BaCu<sub>2</sub>GeS<sub>4</sub> (I-42m, tetragonal), T/K = 300 by ML-r²SCAN -> lattice thermal conductivity without isotope scattering 1.68 W/(m·K)